Machine-learned estimates follow: all values approximate what the named method would give, and none is a calculation or measurement. Some random noise has been added.

In ML-predicted DFT-r2SCAN, the impurity-modified work of separation associated with Ga2O3(100) (β-gallia structure) covered first with 4.7 atoms of fluorine per square nanometre and then with Bi(0001) (remark: not checked against measurements) is 0.5 J/m2.
Note that the ML-predicted DFT-r2SCAN minimum segregation energy (interface minus semiconductor interior, at the most favourable site) for the Na/Ge(111) interface with a single sulfur atom replacing Ge (remark: an idealized interface) is -3.6 eV.
At the ML-predicted DFT-r2SCAN level, the bulk-to-interface segregation energy for the bismuth-on-Si substitution at the SiGe(001) face beneath a layer of alpha-FeSi2 (remark: an idealized interface) is -0.82 eV.
Modelling bismuth substituting for Si at an interface site in the RuO2 (rutile type)/SiGe(110) stack (remark: an idealized interface) with ML-predicted DFT-r2SCAN, one finds that the interface segregation energy (lowest-energy interface site minus semiconductor bulk site) is -1.0 eV.
As for the Cu(111)/HfO2(-111) (baddeleyite structure) boundary decorated with chlorine at 0.44 monolayer coverage (remark: not checked against measurements), the relaxed work of adhesion with ML-predicted DFT-r2SCAN comes out at 0.3 J/m2.
Property: separation energy per unit area (after relaxation, impurity kept on the side that minimizes the energy); system: the Na(110)-on-B-terminated ZrB2(0001) (aluminium diboride structure) interface carrying oxygen impurities at 1.2e15 cm⁻² (remark: not checked against measurements); ML-predicted DFT-r2SCAN value: 1.8 J/m2.
The ML-predicted DFT-HSE06 number for the pair binding energy (neutral pair from neutral constituents, energy cost of separating the pair) of the W_i–W_i complex in silicon is about 0.77 eV.
Here the complex binding energy (neutral pair from neutral constituents, energy cost of separating the pair) for the Na–O complex (Na_Ge–O_i) in α-germanium is given by ML-predicted DFT-HSE06 as 1.6 eV.
We report the ML-predicted r2SCAN+rVV10 relaxed work of adhesion for Cd(0001)/ZrO2(101) (tetragonal zirconia structure) with manganese at an areal density of 4.4 nm^-2 between film and substrate (remark: this method failed a lab check: a work of adhesion's change between two substrates) as about 0.9 J/m2.
The relaxed separation energy per unit area for ZnO(10-10) (wurtzite structure) coated with Pt(111), with a sheet density of 7.0e14 phosphorus atoms per cm² at the boundary (remark: not checked against measurements), according to ML-predicted DFT-r2SCAN, is 0.78 J/m2.
Question: For the Au(111)/Si-terminated La2SiO5(010) (X1 oxyorthosilicate structure) interface with an amount of zirconium equivalent to 3/4 ML (remark: not checked against measurements), what is the relaxed separation energy per unit area in ML-predicted DFT-r2SCAN? Answer: 1.3 J/m2.
Here the binding energy Eb (> 0 is attractive) for neutral defects for the Nb-C pair (Nb(i)–C(Hf)) in m-HfO2 is given by ML-predicted DFT-HSE06 as 4.5 eV.
When the Al(111)/HfC(110) (rock salt structure) junction incorporating 10.4 atoms/nm² of magnesium (remark: not checked against measurements) is treated with ML-predicted DFT-r2SCAN, the relaxed work of separation (cost per unit area of detaching the film, with the impurity on the more favourable face) is about 1.63 J/m2.
Our ML-predicted DFT-HSE06 estimate of the interstitial binding energy (relative to the existing neutral cluster and a distant neutral interstitial, positive if bound) for a single Be2V defect in α-germanium after capturing one copper atom in an interstitial position is about 2.37 eV.
The ML-predicted DFT-HSE06 result for the binding energy (positive if they attract) (between neutral defects) of Cl at the O position next to Sb at the Ge position in rutile germania is about 0.0 eV.
For aluminum-site phosphorus complexed with interstitial silver (P_Al–Ag_i) in wurtzite aluminium nitride (#186), ML-predicted DFT-HSE06 gives the binding energy of the complex (neutral defects, positive if bound) as 0.8 eV.
